Estimated by a model fitted to DFT

When orthorhombic CaSO₄(010)/cubic SnTe(100) is calculated with ML-r2SCAN+rVV10, the work of separation is 0.2 J/m².
When CsCl-type HoHg(111)/bcc Li(110) is calculated with ML-r2SCAN+rVV10, the work of separation is 1.6 J/m².
We ran ML-r2SCAN+rVV10 on cubic Fe(110)/orthorhombic Sr₂Nb₂O₇(010) (remark: this method failed a lab check: work of separation) and found that its work of separation is 1.1 J/m².
When rutile RuO₂(110)/hexagonal YCuO₂(11-22) is calculated with ML-r2SCAN+rVV10 (remark: this method failed a lab check: work of separation), the work of separation is 1.8 J/m².
When tetragonal Zr₃Te(100)/tetragonal AgGaS₂(101) is calculated with ML-r2SCAN+rVV10 (remark: this method failed a lab check: work of separation), the work of separation is 2.5 J/m².
We ran ML-r2SCAN+rVV10 on orthorhombic CaSO₄(010)/tetragonal LiOH(001) and found that its work of separation is 0.3 J/m².
We ran ML-r2SCAN+rVV10 on orthorhombic Ir₂Si(001)/orthorhombic ZrSi(111) and found that its work of separation is 3.9 J/m².
When ferroelectric orthorhombic ZrO₂(110)/tetragonal HfO₂(001) is calculated with ML-r2SCAN+rVV10, the work of separation is 2.2 J/m².
When tetragonal YSi₂(001)/tetragonal CuInSe₂(110) is calculated with ML-r2SCAN+rVV10 (remark: this method failed a lab check: work of separation), the work of separation is 0.8 J/m².
When P6/mmm TaB2(10-11) on Fm-3m ErSb(100) is calculated with ML-r2SCAN+rVV10, the work of separation is 1.7 J/m².
When SiC(11−20) (4H type) covered by Ag(001) is calculated with ML-r2SCAN+rVV10 (remark: this method failed its lab check), the work of separation is 1.9 J/m².
We ran ML-r2SCAN+rVV10 on Ag(111) on BaO(110) (rock salt structure) (remark: this method failed a lab check: a work of adhesion's change between two substrates) and found that its work of separation is 0.8 J/m².
We ran ML-r2SCAN+rVV10 on cubic InAs(110)/tetragonal Bi₂O₂Se(103) and found that its work of separation is 0.7 J/m².
When fcc Al(111)/cubic FeCo(110) is calculated with ML-r2SCAN+rVV10, the work of separation is 3.8 J/m².
When rhombohedral RbTbS₂(10-14)/α-Mg₃Sb₂(10-11) is calculated with ML-r2SCAN+rVV10, the work of separation is 0.7 J/m².
When tetragonal InGaP₂(100) [zincblende (110)]/tetragonal BaTiO₃(110) is calculated with ML-r2SCAN+rVV10, the work of separation is 1.2 J/m².